Surrogate-model predictions for materials that may not exist

AgCo9Na14P7O32 (Imma) was studied in ML-r2SCAN+U (remark: without LO-TO splitting), where its maximum zone-center phonon frequency (no LO-TO splitting) equals 1105 cm⁻¹. Within ML-r2SCAN+rVV10, Pt2Te6O4Br2·2H2O (P21/c) (remark: without LO-TO splitting) is found to have a maximum zone-center phonon frequency (no LO-TO splitting) of 3182 cm⁻¹. Within ML-DFT (r2SCAN), Zn4Cr (I4/m) (remark: without LO-TO splitting) is found to have a maximum zone-center phonon frequency (no LO-TO splitting) of 218 cm⁻¹. Within ML-r2SCAN+rVV10, AcTlTe2 (Fm-3m) (remark: without LO-TO splitting) is found to have a maximum zone-center phonon frequency (no LO-TO splitting) of 108 cm⁻¹. Within ML-hybrid DFT (HSE06), Ca2Ti3O8 (C2/m) (remark: without LO-TO splitting) is found to have a maximum zone-center phonon frequency (no LO-TO splitting) of 715 cm⁻¹. Within ML-r2SCAN+rVV10, neodymium oxybromide (NdOBr) (P4/nmm) (remark: without LO-TO splitting) is found to have a maximum zone-center phonon frequency (no LO-TO splitting) of 503 cm⁻¹. Within ML-DFT (r2SCAN), Pt3V8Mg16Ba3O42 (P1) (remark: without LO-TO splitting) is found to have a maximum zone-center phonon frequency (no LO-TO splitting) of 899 cm⁻¹. Within ML-hybrid DFT (HSE06), InCoAs4 (Pc) (remark: without LO-TO splitting) is found to have a maximum zone-center phonon frequency (no LO-TO splitting) of 301 cm⁻¹.